Surrogate-model predictions for materials that may not exist (not first-principles results).

Q: What does ML-r2SCAN give for crystalline Ca3ZrN4 deposited on amorphous Al2O3, interfacial oxygen 4.5 nm⁻² (remark: a learned potential made the glass; this method failed a lab check)?
A: The effective workfunction Φ_eff is 3.77 eV.

Task: estimate the ML-r2SCAN result for largely disordered BeTa deposited on amorphous ZrO2, interfacial oxygen 2 nm⁻² (remark: a learned potential made the glass; this method failed a lab check).
Answer: effective workfunction Φ_eff 3.67 eV

Task: estimate the ML-r2SCAN result for Sb3Ti deposited on amorphous ZrO2 (remark: a learned potential made the glass; this method failed a lab check).
Answer: effective workfunction Φ_eff 4.30 eV

Q: What does ML-r2SCAN give for InAg deposited on amorphous HfO2 (remark: a learned potential made the glass; this method failed a lab check)?
A: The effective workfunction Φ_eff is 3.96 eV.

Task: estimate the ML-r2SCAN result for PtIr on amorphous HfO2 with 7 O/nm² between them (remark: a learned potential made the glass; this method failed a lab check).
Answer: effective workfunction Φ_eff 6.20 eV

Task: estimate the ML-r2SCAN result for Ca deposited on amorphous Al2O3 (remark: a learned potential made the glass; this method failed a lab check).
Answer: effective workfunction Φ_eff 3.26 eV

Q: What does ML-r2SCAN give for Sn3Re on amorphous Al2O3 with 2 O/nm² between them (remark: a learned potential made the glass; this method failed a lab check)?
A: The effective workfunction Φ_eff is 4.54 eV.

Task: estimate the ML-r2SCAN result for crystalline YZrN2 deposited on amorphous HfO2, interfacial oxygen 7 nm⁻² (remark: a learned potential made the glass; this method failed a lab check).
Answer: effective workfunction Φ_eff 3.65 eV

Q: What does ML-r2SCAN give for Sb3Ru on amorphous Al2O3 with 4.5 O/nm² between them (remark: a learned potential made the glass; this method failed a lab check)?
A: The effective workfunction Φ_eff is 5.23 eV.

Task: estimate the ML-r2SCAN result for crystalline Ru3W deposited on amorphous HfO2, interfacial oxygen 4.5 nm⁻² (remark: a learned potential made the glass; this method failed a lab check).
Answer: effective workfunction Φ_eff 4.69 eV

Q: What does ML-r2SCAN give for crystalline W3Lu deposited on amorphous Al2O3, interfacial oxygen 4.5 nm⁻² (remark: a learned potential made the glass; this method failed a lab check)?
A: The effective workfunction Φ_eff is 3.89 eV.

Q: What does ML-r2SCAN give for CoLu deposited on amorphous HfO2, interfacial oxygen 4.5 nm⁻² (remark: a learned potential made the glass; this method failed a lab check)?
A: The effective workfunction Φ_eff is 3.52 eV.

Task: estimate the ML-r2SCAN result for crystalline Ti3YN4 deposited on amorphous HfO2, interfacial oxygen 2 nm⁻² (remark: a learned potential made the glass; this method failed a lab check).
Answer: effective workfunction Φ_eff 4.05 eV

Task: estimate the ML-r2SCAN result for Mg3Ti deposited on amorphous Al2O3 (remark: a learned potential made the glass; this method failed a lab check).
Answer: effective workfunction Φ_eff 3.39 eV

Q: What does ML-r2SCAN give for crystalline Zr3TaC4 deposited on amorphous HfO2, interfacial oxygen 7 nm⁻² (remark: a learned potential made the glass; this method failed a lab check)?
A: The effective workfunction Φ_eff is 3.72 eV.

Task: estimate the ML-r2SCAN result for crystalline Al3TaN4 deposited on amorphous HfO2 (remark: a learned potential made the glass; this method failed a lab check).
Answer: effective workfunction Φ_eff 3.79 eV

Task: estimate the ML-r2SCAN result for crystalline SiWC2 on amorphous HfO2 (remark: a learned potential made the glass; this method failed a lab check).
Answer: effective workfunction Φ_eff 4.23 eV

Q: What does ML-r2SCAN give for largely disordered Sc3Nb on amorphous ZrO2 (remark: a learned potential made the glass; this method failed a lab check)?
A: The effective workfunction Φ_eff is 3.50 eV.

Q: What does ML-r2SCAN give for crystalline Re3Sr deposited on amorphous Al2O3 (remark: a learned potential made the glass; this method failed a lab check)?
A: The effective workfunction Φ_eff is 3.28 eV.

Q: What does ML-r2SCAN give for crystalline Zr3ScC4 deposited on amorphous HfSiO4, interfacial oxygen 4.5 nm⁻² (remark: a learned potential made the glass; this method failed a lab check)?
A: The effective workfunction Φ_eff is 3.86 eV.

Task: estimate the ML-r2SCAN result for ReTi on amorphous HfO2 (remark: a learned potential made the glass; this method failed a lab check).
Answer: effective workfunction Φ_eff 3.70 eV

Task: estimate the ML-r2SCAN result for crystalline HfAlN2 deposited on amorphous HfSiO4, interfacial oxygen 7 nm⁻² (remark: a learned potential made the glass; this method failed a lab check).
Answer: effective workfunction Φ_eff 4.80 eV

Q: What does ML-r2SCAN give for AlAu deposited on amorphous ZrO2, interfacial oxygen 2 nm⁻² (remark: a learned potential made the glass; this method failed a lab check)?
A: The effective workfunction Φ_eff is 3.80 eV.

Q: What does ML-r2SCAN give for largely disordered BeHf deposited on amorphous Al2O3, interfacial oxygen 7 nm⁻² (remark: a learned potential made the glass; this method failed a lab check)?
A: The effective workfunction Φ_eff is 3.42 eV.

Q: What does ML-r2SCAN give for Ni3Si deposited on amorphous ZrO2 (remark: a learned potential made the glass; this method failed a lab check)?
A: The effective workfunction Φ_eff is 4.27 eV.

Q: What does ML-r2SCAN give for crystalline NbTa deposited on amorphous HfO2 (remark: a learned potential made the glass; this method failed a lab check)?
A: The effective workfunction Φ_eff is 3.76 eV.

Task: estimate the ML-r2SCAN result for AgNb on amorphous HfO2 with 7 O/nm² between them (remark: a learned potential made the glass; this method failed a lab check).
Answer: effective workfunction Φ_eff 4.69 eV

Q: What does ML-r2SCAN give for largely disordered Ca3Ir on amorphous Al2O3 with 7 O/nm² between them (remark: a learned potential made the glass; this method failed a lab check)?
A: The effective workfunction Φ_eff is 3.21 eV.

Q: What does ML-r2SCAN give for crystalline AuPt on amorphous HfSiO4 (remark: a learned potential made the glass; this method failed a lab check)?
A: The effective workfunction Φ_eff is 5.59 eV.

Q: What does ML-r2SCAN give for SnV on amorphous ZrO2 (remark: a learned potential made the glass; this method failed a lab check)?
A: The effective workfunction Φ_eff is 4.20 eV.

Task: estimate the ML-r2SCAN result for largely disordered LaSr deposited on amorphous ZrO2 (remark: a learned potential made the glass; this method failed a lab check).
Answer: effective workfunction Φ_eff 3.50 eV

Task: estimate the ML-r2SCAN result for NbSi on amorphous HfSiO4 (remark: a learned potential made the glass; this method failed a lab check).
Answer: effective workfunction Φ_eff 4.28 eV